Surrogate-model predictions

compound & theory & remark & work of separation [J/m²] \\
\hline
film of P4/mmm FePt(001) on R$\bar{3}$m NaRhO$_{2}$(10$\bar{1}$4) & ML-predicted r2SCAN+rVV10 & this method failed a lab check: work of separation & 2.47 \\
film of P6/mmm MgB$_{2}$(10$\bar{1}$1) on P4/mmm CoPt(100) & ML-predicted r2SCAN+rVV10 & - & 3.65 \\